Estimates, from a fitted model

Columns: ML-estimated formation enthalpy [eV atom⁻¹]; ML-estimated hardness [GPa]; ML-estimated bulk modulus [GPa]; ML-estimated fusion temperature [K]; ML-estimated Debye temperature [kelvins]
ordered Al₀.₇₅Ga₀.₂₅H₃ is 0.03 3.83 25.5 513 524
phosphorus monoxide is -1.60 3.39 12.5 591 298
GaSF is -1.79 3.50 47.2 1098 323
K₅Dy₂ReO₉ is -2.48 4.00 63 1489 326
Te₂SeBr₂O₂ is -0.63 1.55 20.8 572 160
HfAlZn2 is -0.40 3.61 110 1506 370
Yb₂Cu₁₇ is -0.11 3.71 117 1286 301
Tm₃N₄ is -1.67 13.0 158 2051 405
PrMoNi₄ is -0.18 5.7 152 1490 321
sodium zirconate is -2.88 4.47 82 1874 528
MgCl₂(H₂B)₆ is -0.37 1.51 16.0 479 331
HfAs₅ is -0.41 4.21 73 1148 280
Sc₄Cu₃V₂O₁₄ is -2.67 7.8 129 1763 470
I₃N (P6₃, hexagonal) is 0.34 0.70 8.4 309 101
Ga12Pt is -0.20 3.35 75 589 281
Nd₂S₂O is -2.96 4.42 92 1922 297
Li2MgSnTe4 is -0.74 1.49 26.4 946 177
KCuH₇SeO₈ is -1.11 1.87 28.5 589 335
Nb₂CoSe₆ is -0.77 2.85 45.5 1363 216
Rb₂LaCl₅ is -2.53 0.60 20.1 950 190
VCo₂P is -0.60 9.2 219 1687 462
YFe₂F₉ is -3.15 3.11 41.5 1043 363
BaFe(SiO₃)₂ is -2.94 7.2 84 1585 432
Ta₃Te₁₂P₂I₃Cl₅ is -0.49 1.40 18.7 753 132